Task: estimate the ML-r2SCAN+rVV10 result for Y4SnGeTe2 (space group I-4m2).
Answer: predicted band gap E_g 0.00 eV